{"formula": "K₂V₄O₁₁", "sg": "C2/m", "xc": "ML-GW (G0W0 from r²SCAN)", "predicted band gap [eV]": 3.44}
{"formula": "Sc₄GaTe", "sg": "P4mm", "case": "interchange of one Ga atom and one Te atom, charge: 0", "xc": "ML-r²SCAN+rVV10", "formation energy of a close antisite pair [eV]": 0.54}
{"formula": "C₂H₂N₄O₃", "sg": "P2₁/c", "xc": "ML-HSE06", "predicted band gap [eV]": 4.04}
{"formula": "Al5As3SeTe2", "sg": "Pmc21", "xc": "ML-HSE06", "predicted band gap [eV]": 1.84}
{"formula": "Na₃YSiN₄", "sg": "P1̄", "xc": "ML-r2SCAN", "bulk modulus B [GPa]": 83}
{"formula": "ScOs2B", "sg": "Cmcm", "case": "(001) surface", "xc": "ML-r2SCAN", "electron work function [eV]": 4.16}
{"formula": "disodium hexatitanate (Na₂Ti₆O₁₃)", "sg": "C2/m", "case": "at a temperature of 300 K", "xc": "ML-r2SCAN", "monoisotopic lattice thermal conductivity [W m-1 K-1]": 2.07}
{"formula": "CsUO₃Br(101̄) surface", "sg": "P2₁/m", "xc": "ML-r²SCAN+rVV10", "valence band maximum below the vacuum level [eV]": 6.32}
{"formula": "crystalline W₃SrN₄ on an amorphous Al₂O₃ substrate", "xc": "ML-r2SCAN", "remark": "a learned potential made the glass", "unrelaxed work of adhesion [J m-2]": 1.58}
{"formula": "Ag₃NbO₄(110) surface", "sg": "P4₁22", "xc": "ML-r2SCAN", "E_surf [J m-2]": 0.60}
{"formula": "Er₂LiSi(110) surface", "sg": "Fm3̄m", "xc": "ML-r²SCAN+rVV10", "electron work function [eV]": 3.29}
{"formula": "Pr3Bi8O24", "sg": "C2/m", "xc": "ML-r²SCAN+rVV10", "remark": "4f levels left out", "predicted band gap [eV]": 0.00}
{"formula": "Pb₀.₅Sr₀.₅HfO₃/PbTi₀.₂₅Hf₀.₇₅O₃ heterojunction grown on KNbO₃(001)", "xc": "an ML model of a dielectric-dependent hybrid + spin-orbit coupling", "remark": "this method failed a lab check", "VBO (Sr₀.₅Pb₀.₅HfO₃ − PbHf₀.₇₅Ti₀.₂₅O₃) [eV]": -0.04}
{"formula": "HfN(100) deposited on MoSe₂(0001), coincidence cell 2", "xc": "ML-r²SCAN+rVV10", "remark": "this method failed a lab check", "interfacial work of separation [J m-2]": 1.11}
{"formula": "B(112̄0)/tetragonal PbTiO₃(100) heterojunction", "xc": "ML-r²SCAN+rVV10 with HSE06 band edges", "VBO (B − PbTiO₃) [eV]": 2.74}
{"formula": "Zn₂SiSe₄", "sg": "I4̄2m", "xc": "ML-r²SCAN+rVV10", "remark": "without LO-TO splitting", "maximum zone-center phonon frequency (no LO-TO splitting) [cm⁻¹]": 425}